# ML estimates for known or invented materials (not calculations)

At the ML-r2SCAN level, monoclinic Ca-Pd-Al compound CaPd3Al in Cm shows a plasma frequency of 4.18 eV.
At the ML-r2SCAN level, cubic titanium palladium germanide (Ti2PdGe) in Fm-3m shows a plasma frequency of 3.93 eV.
At the ML-r2SCAN level, V6MoIr in Amm2 shows a plasma frequency of 5.30 eV.
At the ML-r2SCAN level, rhombohedral cobalt telluride (CoTe) in R3m shows a plasma frequency of 2.46 eV.
According to ML-r2SCAN, tetragonal Tm-Sc-Ag compound TmSc4Ag5 in P4/mmm has a plasma frequency of 4.85 eV.
At the ML-r2SCAN level, orthorhombic Fe-Ni-Rh compound FeNi14Rh in Amm2 shows a plasma frequency of 5.13 eV.
According to ML-r2SCAN, tetragonal Y-Hf-Cu compound YHfCu2 in P4/mmm has a plasma frequency of 4.11 eV.
At the ML-r2SCAN level, HfTi4SnO4 in P2/c shows a plasma frequency of 2.22 eV.
At the ML-r2SCAN level, HfCoRuIn in P4/mmm shows a plasma frequency of 2.00 eV.
According to ML-r2SCAN, triclinic Mg-Au-Ga compound MgAu5Ga in P-1 has a plasma frequency of 6.21 eV.
According to ML-r2SCAN, monoclinic AuPdNb4ScHf3 in Pm has a plasma frequency of 3.53 eV.
At the ML-r2SCAN level, hexagonal lead scandium nitride (Pb2Sc7N6) in P-6m2 shows a plasma frequency of 3.52 eV.
According to ML-r2SCAN, trigonal Ag6Cu12Li3Te14Se8 in P-3m1 has a plasma frequency of 2.41 eV.
At the ML-r2SCAN level, tetragonal Zn-Pd-Er compound Zn2Pd9Er in P4/mmm shows a plasma frequency of 4.20 eV.
At the ML-r2SCAN level, LaMgAu4Al2 in R-3m shows a plasma frequency of 5.24 eV.
At the ML-r2SCAN level, Zr4AuN3 in Pbcm shows a plasma frequency of 3.05 eV.
At the ML-r2SCAN level, orthorhombic Y-Mg-Cu compound Y3Mg4Cu2 in Pmma shows a plasma frequency of 3.16 eV.
According to ML-r2SCAN, orthorhombic In21Zn28Al7Ca17Ba4 in Pmmm has a plasma frequency of 2.79 eV.
According to ML-r2SCAN+U, tetragonal lanthanum palladium sulfide (LaPdS2) in I4/mmm has a plasma frequency of 3.27 eV.
According to ML-r2SCAN, trigonal yttrium magnesium platinum germanide (YMgPt2Ge2) in P-3m1 has a plasma frequency of 5.65 eV.
At the ML-r2SCAN+rVV10 level, monoclinic strontium copper manganese telluride (SrCuMnTe3) in P21/m shows a plasma frequency of 1.92 eV.
At the ML-r2SCAN level, TiTa2Ge2 in P4/mbm shows a plasma frequency of 2.47 eV.
At the ML-r2SCAN level, tetragonal Sc-Ti-Al compound Sc2TiAl in P4/mmm shows a plasma frequency of 2.40 eV.
At the ML-r2SCAN level, orthorhombic La-Mg-Ga-Cu compound LaMg5Ga2Cu5 in Immm shows a plasma frequency of 4.69 eV.